Estimates for ideal, clean interfaces

Calculations on orthorhombic InI(010) with an orthorhombic CsCuO(010) overlayer with ML-r2SCAN+rVV10 yield a work of separation of 0.48 J/m².

With ML-r2SCAN+rVV10, we obtain for P-31c Ti3O(0001) on P41212 SiO2(101) (remark: this method failed a lab check: work of separation) a work of separation of 3.43 J/m².

With ML-r2SCAN+rVV10, we obtain for NaCl-type LiI(110) with an orthorhombic TiSi(110) overlayer (remark: this method failed a lab check: work of separation) a work of separation of 0.48 J/m².

Calculations on cubic Nb3Sn(111) with an orthorhombic Cu2GeTe3(101) overlayer with ML-r2SCAN+rVV10 yield a work of separation of 3.05 J/m².

Calculations on Al(111) on Mo2C(111) (ζ-Fe2N structure) with ML-r2SCAN+rVV10 (remark: this method has passed no lab check, and failed one on pairs that react) yield a work of separation of 3.28 J/m².

Calculations on Ta(110) on top of BaO(001) with ML-r2SCAN+rVV10 (remark: this method failed a lab check: a work of adhesion's change between two substrates) yield a work of separation of 1.5 J/m².

Calculations on tetragonal BaTiO3(110) with a monoclinic Ga2Se3(010) overlayer with ML-r2SCAN+rVV10 yield a work of separation of 1.02 J/m².

Calculations on rhombohedral RbHoSe2(10-14) with a hexagonal Ti(0001) overlayer with ML-r2SCAN+rVV10 (remark: this method failed a lab check: work of separation) yield a work of separation of 1.41 J/m².